Predictions of a model fitted to DFT for possibly hypothetical materials.

Within ML-r2SCAN meta-GGA, V4SiC2S (P-6m2) is found to have a bulk modulus K of 207 GPa.
Within ML-r²SCAN+rVV10, In4Se3S3 (P3m1) is found to have an estimated bandgap energy of 0.83 eV.
Within ML-r2SCAN meta-GGA, amorphous Ga58Sb29Si13 oxide (remark: a learned potential made the glass) is found to have a static relative permittivity εr of 11.0.
Within ML-HSE06 + SOC, Al0.6875Ga0.3125N/ZnO on GaN(0001) (remark: this method failed a lab check) is found to have a conduction band offset (ZnO relative to Al0.6875Ga0.3125N) of -1.22 eV.
the potassium sodium tungsten oxide K3NaW2O8 (C2/c) was studied in ML-G0W0 with spin-orbit coupling, where its estimated bandgap energy equals 7.88 eV.
The (100) surface of Ra2LaAsO6 (Fm-3m) was studied in ML-r2SCAN meta-GGA, where its ionization energy equals 4.00 eV.
Sc/Bi site exchange in intermetallic Sc3Pd12Bi (P4/mmm) (charge: 0) was studied in ML-r2SCAN meta-GGA, where its formation energy of a close antisite pair equals -0.02 eV.
Within ML-HSE06 + SOC, the tin/Zn0.8125Cd0.0625Mg0.125Se heterojunction, coherently strained to (001)-oriented Si (remark: this method failed a lab check) is found to have a conduction band offset (Zn0.8125Cd0.0625Mg0.125Se relative to Sn) of 0.01 eV.